ML-r²SCAN+rVV10 predicts that Ba(110) on Y2SiO5(−111) (X2 oxyorthosilicate structure) (remark: this method failed a lab check) has a contact angle of 0 degrees.
ML-r²SCAN+rVV10 predicts that CsAgNpSe3 (space group P21/c) (at 300 kelvin) has a median free path (heat carriers) of 24.0 nm.
ML-r2SCAN predicts that CaAu2(SO4)4 (space group C2/m) has a vibrational free energy (298 K) of 66 meV/atom.
ML-r²SCAN+U shifted to the HSE06 gap gives Sr2FeAuO6 (space group C2/m) a refractive index at 589 nm of 3.10.
ML-r2SCAN predicts that SrAgRhF6 (space group I212121) has a minimum lattice thermal conductivity of 0.691 W/(m K).
ML-r²SCAN+rVV10 predicts that a neutral Ga vacancy in Ca2Ga3Sn (space group Pmm2) has a change of the net moment by a vacancy of 0.001 μB.
ML-r2SCAN gives K9B2Sb3O15 (space group C2/m) a highest phonon frequency of 1279 cm-1.
ML-r²SCAN+U predicts that NiRuSbO6 (space group P-31c) (at 300 kelvin) has a frequency below which heat is carried (50%) of 74.4 cm-1.
ML-r2SCAN gives Ca12B12CN3 (space group P63/mmc) a highest plasma frequency of 1.99 eV.
ML-r²SCAN+U gives MgMnTi(PO4)3 (space group Cc) (at 300 kelvin) a lattice thermal conductivity (c) of 1.77 W/(m K).
ML-r2SCAN predicts that YAu2Cu (space group P4/mmm) has a longitudinal sound speed of 3.39 km/s.
ML-r2SCAN predicts that BaZn2V2S8 (space group P-3) has an ionic permittivity of 5.9.
ML-r2SCAN predicts that Ba2ZnIn3Y4 (space group P-4m2) has a permittivity at 633 nm (ε1) of -0.7.
ML-r²SCAN+rVV10 with HSE06 band edges gives the Ta3N5(110)/tetragonal BaTiO3(110) interface a conduction offset (film less substrate) of 0.85 eV.
ML-r2SCAN predicts that CaRhCu (space group Imm2) has a cohesive energy of 4.11 eV/atom.
ML-r2SCAN gives Pd4Au3As (space group I4/mmm) a unscreened plasma energy of free electrons of 4.83 eV.